zirconium silicon yttrium oxynitride glass (Zr$_{0.61}$Si$_{0.22}$Y$_{0.17}$O$_{1.039}$N$_{0.584}$) / ML-r2SCAN+rVV10 (remark: a learned potential made the glass) / mass per unit volume: 4.98 g/cc
Zr$_{0.5}$Si$_{0.25}$Hf$_{0.17}$La$_{0.08}$O$_{1.96}$ glass / ML-r2SCAN+rVV10 (remark: a learned potential made the glass) / mass per unit volume: 5.45 g/cc
Pb$_{0.53}$In$_{0.22}$Al$_{0.15}$B$_{0.1}$O$_{1.24}$ glass / ML-r2SCAN+rVV10 (remark: a learned potential made the glass) / mass per unit volume: 7.05 g/cc
silicon gallium oxynitride glass (Si$_{0.73}$Ga$_{0.27}$O$_{0.493}$N$_{0.915}$) / ML-r2SCAN+rVV10 (remark: a learned potential made the glass) / mass per unit volume: 3.41 g/cc
Ge$_{0.49}$Te$_{0.26}$Se$_{0.25}$ glass / ML-r2SCAN+rVV10 (remark: a learned potential made the glass) / mass per unit volume: 5.17 g/cc
Se$_{0.64}$Te$_{0.25}$Ge$_{0.11}$ glass / ML-r2SCAN+rVV10 (remark: a learned potential made the glass) / mass per unit volume: 4.67 g/cc
Ge$_{0.42}$Te$_{0.38}$S$_{0.2}$ glass / ML-r2SCAN+rVV10 (remark: a learned potential made the glass) / mass per unit volume: 4.78 g/cc
amorphous Hf58Ti33Au9 oxide / ML-r2SCAN+rVV10 (remark: a learned potential made the glass) / mass per unit volume: 7.84 g/cc